Rough figures, taken from calculations and perturbed at random.

The table lists the approximate r2SCAN with HSE06 band edges Schottky barrier Φn for HfGe on diamond(110) (remark: this method failed its lab check) as about 4.38 eV.
The approximate r2SCAN+rVV10 with HSE06 band edges value of the conduction-band offset (Bi2Te3 minus phosphorene) for Bi2Te3/phosphorene bilayer is -1.50 eV.
Within approximate HSE06, the charge-state transition level (+/0) referenced to the VBM for C on O's site next to Si on Al's site in alpha-Al2O3 (R-3c) comes to about 3.05 eV.
Within the approximate HSE06+SOC approximation, the conduction-band offset (Si0.03125Ge0.96875 minus Si0.875Sn0.125) for the interface of Si1−xSnx (x = 0.125) with Si1−xGex (x = 0.96875) grown on Ge(001) takes the value about 0.5 eV.
With exchange and correlation described by approximate r²SCAN, the grain boundary segregation energy per defect for a (10-11) grain boundary in ruthenium where C occupies void 2 and N occupies void 3 is -0.75 eV.
Turning to interstitial F next to interstitial H in InGaZnO4 (P2/m, an ordered alloy) (remark: F_i can rearrange into a lower defect), the approximate r²SCAN complex binding energy for F(i)[-] + H(i)[+] ⇌ (F(i)-H(i))[0] (positive = bound) amounts to about 0.5 eV.
